The numbers that follow are not calculations or measurements: all are machine-learned estimates of what the specified method would give. Some random noise has been added.

Method: ML-r2SCAN; property: relaxed separation work; structure: the Sb(0001)/Nb-ended NbB2(0001) (aluminium diboride structure) interface after the addition of H impurities at 3.7e14 cm⁻² (remark: not checked against measurements); value: 1.2 J/m².
Applied to the nearest-neighbour pair of the B_Y substitutional defect and substitutional Ca on the Y site in bixbyite Y2O3, ML-HSE06 gives the defect-pair binding energy (all species neutral, positive for attraction) as about 0.6 eV.
For the binding energy (separated minus paired, all defects neutral) of Ba occupying one Si site as a nearest neighbour of the Zn interstitial in Si, ML-HSE06 yields 2.96 eV.
Evaluating the film-substrate work of separation (including relaxation, with the impurity remaining on the surface where it is more stable) for Sn(100) on HfN(001) (rock salt structure) with 8.9 atoms/nm² of S between them (remark: this method has passed no lab check, and failed one on pairs that react) with ML-r2SCAN+rVV10 gives 1.11 J/m².
Result for one F atom in an interstitial position and substitutional Se on the O site side by side in quartz-type GeO2 (remark: all defects neutral), ML-HSE06 level, defect-defect binding energy: 0.7 eV.
Note that the ML-HSE06 binding energy of the added interstitial for a complex of one vacancy and two Te on adjoining lattice sites in Si with a single S interstitial attached (remark: all defects neutral) is 3.61 eV.
For reference, the ML-r2SCAN segregation energy per atom (most stable interface position minus a position inside the semiconductor) for the Ag_i defect placed at the V3Sn-on-Si(110) interface (remark: an idealized interface) is -2.4 eV.
Method: ML-r2SCAN; property: segregation energy per dopant atom; structure: C occupying one Si site at an interface site in the amorphous Sc0.8Y0.2O1.5/Si(001) stack (remark: an idealized interface; a learned potential made the glass); value: about -1.2 eV.
The impurity-modified work of separation obtained with ML-r2SCAN+rVV10 for the TiN(001)/B-ended aluminium diboride-type MgB2(0001) interface with O at a dose of 9.2e14 cm^-2 (remark: this method has passed no lab check, and failed one on pairs that react) is 1.58 J/m².
Within ML-HSE06, the pair binding energy (neutral charge states, negative if unbound) for the H-on-F substitution adjacent to one Sr atom in place of a host Ca atom in CaF2 (Fm-3m) comes to 0.33 eV.
For Bi substituting for Ge and an extra Ti atom between lattice sites in adjacent positions in the germanium lattice (remark: all defects neutral), the ML-HSE06 binding energy is about 0.5 eV.
For the Ag(001)/WO2(111) (tugarinovite structure) interface with an amount of Si equivalent to 0.85 ML (remark: this method has passed no lab check, and failed one on pairs that react), the relaxed separation work at the ML-r2SCAN+rVV10 level of theory is 1.72 J/m2.
ML-HSE06 puts the pair stabilization energy (energy saved by combining two neutral defects into a neutral complex) for one O atom in an interstitial position and Bi substituting for Mg side by side in rock-salt MgO at 4.3 eV.
For reference, the ML-HSE06 pair binding energy (neutral charge states, negative if unbound) for O substituting for Ge and the Mn_Ge substitutional defect on neighbouring sites in SiGe is about 1.3 eV.
Our ML-HSE06 estimate of the total binding energy (fully separated minus clustered, neutral charge states throughout) for the S3BV cluster in silicon is 8.8 eV.
In ML-HSE06, the binding energy (separated minus paired, all defects neutral) associated with a defect pair in SiGe (F-43m) with the Sc_Si substitutional defect next to a single Pd atom replacing Ge is about 1.88 eV.
The ML-r2SCAN+rVV10 result for the work of separation of a film of Sn(100) on anti-anatase-type Mo2N(100) with 11.9 H atoms per square nanometre at the interface (remark: this method has passed no lab check, and failed one on pairs that react) is 0.4 J/m2.
For Si (Fd-3m) containing an extra Hf atom between lattice sites attached to the vacancy-dopant cluster Be4V, the trap binding energy (last interstitial only, all species neutral, positive if trapped) at the ML-HSE06 level of theory is 2.46 eV.
